# Estimates from a network trained on simulations for known or invented materials

When ZnSnBi2 in R-3m is calculated with ML-r2SCAN+rVV10, the least unscreened plasma energy over polarisations is 7.40 eV.
We ran ML-r²SCAN on hexagonal Co4LaP4Zr in #191 and found that its universal anisotropy index is 0.268.